LiGaPtSe4S7 (space group Cm) / ML-DFT (r2SCAN) / vibrational free energy (1000 K): -360 meV/atom
triclinic B₆O₁₂U (space group P1̄) / ML-r2SCAN+U / vibrational free energy (1000 K): -92 meV/atom